Predictions of a model fitted to DFT (not simulated directly)

We ran ML-DFT-r2SCAN on ordered CuSe0.5S1.5 (Cc) and found that its G is 26.2 GPa.
When monolayer PtTe2 on TaC(100) is calculated with ML-r²SCAN+rVV10 with HSE06 band edges (remark: this method failed a lab check), the Schottky barrier to the conduction band is 0.53 eV.
We ran ML-DFT-r2SCAN on a PdCoCaF(10-1) slab (P1) and found that its γ_surf is 0.79 J/m2.
We ran ML-r²SCAN+rVV10 on a stack of two NaZr2O4(OH) monolayers (remark: this method failed a lab check) and found that its separation work is 0.487 J/m2.
When Al2V2LiC (P63/mmc) is calculated with ML-DFT-HSE06, the predicted E_gap is 0.00 eV.
We ran ML-DFT-r2SCAN on Al3InSbAs3 (R3m) (temperature: 300) and found that its r2SCAN-BTE orientationally averaged lattice thermal conductivity at 300 K in the isotopically pure limit is 26.6 W/m·K.
When Cu6ZrY (Pmm2) is calculated with ML-DFT-r2SCAN, the intraband plasma frequency is 3.88 eV.
When Fe6Sr5O14 (Cmc21) is calculated with ML-DD-RSH-CAM with spin-orbit coupling, the predicted E_gap is 5.21 eV.
When NbRh3 on In2AsP(110) is calculated with ML-DFT-r2SCAN, the interface energy is 0.52 J/m2.
When Pm-3m K3OI(110) on Aea2 Si2CN4(100) is calculated with ML-r²SCAN+rVV10 with HSE06 band edges, the valence band offset of K3OI with respect to Si2CN4 is 3.28 eV.
When Cd2Sr4TeS3O (R3m) is calculated with ML-r²SCAN and r²SCAN+rVV10, the low-frequency dielectric constant is 12.6.
We ran ML-r²SCAN+rVV10 on the Sr-terminated SrSnO3(010)–Cr(110) interface (remark: this method failed a lab check) and found that its work of interfacial separation per unit area is 1.22 J/m2.